# ML estimates for possibly hypothetical materials (not first-principles results)

compound & space group & theory & universal anisotropy index \\
\hline
Mn4InCa3 & P4/mmm, tetragonal & ML-DFT (r2SCAN) & 0.35 \\